# Properties predicted by machine learning for possibly hypothetical materials

We ran ML-r2SCAN+rVV10 with HSE06 band edges on interstitial H in BaSc2Te4 [Pnma] (in the growth that favours it most) (remark: further charges may be stable) and found that its formation energy with the Fermi level at midgap is 1.80 eV.
When C16H24P6O6S2 [P-1, No. 2] is calculated with ML-r2SCAN+rVV10, the hole eff. mass is 6.4 mₑ.